# Surrogate-model predictions for known or invented materials (not first-principles results)

Zn₃Ga₃SbSi₂O₁₄ (P321) by ML-r2SCAN → 33 component of the elastic stiffness tensor in Voigt notation 226 GPa
Ni7Si4 (P-6m2) by ML-r2SCAN → 33 component of the elastic stiffness tensor in Voigt notation 300 GPa
YCu₆Pd₂ (P4/mmm) by ML-r2SCAN → 33 component of the elastic stiffness tensor in Voigt notation 176 GPa
SrPd₄Si₂ (Cmmm) by ML-r2SCAN → 33 component of the elastic stiffness tensor in Voigt notation 149 GPa